Neural-network predictions for known or invented materials

Calculations on neutral V_Li in Li₂La (Cmcm, orthorhombic) (in the lithium-rich limit) with ML-r²SCAN yield a defect formation energy of 0.68 eV.
Calculations on the (101̄0) surface plane of Hf₆TiBi₂ (P6̄2m, hexagonal) with ML-r²SCAN yield a γ_surf of 1.32 J/m².
With ML-HSE, we obtain for amorphous SiO₂-Y₂O₃-Al₂O₃ (molar ratio 85.7:11.4:2.9) (remark: a learned potential made the glass) an estimated energy gap including band tails of 5.92 eV.
With ML-r2SCAN+rVV10, we obtain for amorphous As4P96 (remark: a learned potential made the glass) a material density of 2.75 g/cm³.
Calculations on Rb3KTh2S6 (C2/m) with ML-r2SCAN+rVV10 yield an electron effective mass m* of 0.93 m₀.
Calculations on Li₂SiN₂ (I4/mmm, tetragonal) with ML-r²SCAN yield a static dielectric constant κ of 9.2.
With ML-r²SCAN, we obtain for amorphous SiO₂-Y₂O₃-WO₃ (molar ratio 76.4:12.4:11.2) (remark: a learned potential made the glass) a total dielectric constant (electronic + ionic) of 6.80.
With ML-r2SCAN+rVV10, we obtain for a stack of two Al₂Te₃ monolayers (remark: this method failed a lab check) an energy per unit area required to separate the layers of 0.221 J/m².
With ML-HSE, we obtain for Cs₃InSeAs (Ima2, orthorhombic) an estimated band gap of 0.12 eV.
With ML-r2SCAN+U, with HSE06's ε∞, we obtain for Ti₂AgWF₁₀ (C2/c, monoclinic) a static dielectric constant κ of 6.7.
With ML-r2SCAN on a learned potential's paths, we obtain for vacancy-mediated B self-diffusion in ScB₄ (P4/mbm, tetragonal) (path: the easiest) a migration barrier E_m of 0.65 eV.
Calculations on K₃Bi₃US₈ (R3̄m, rhombohedral) with ML-r2SCAN+rVV10 (remark: without LO-TO splitting) yield a maximum zone-center phonon frequency (no LO-TO splitting) of 282 cm-1.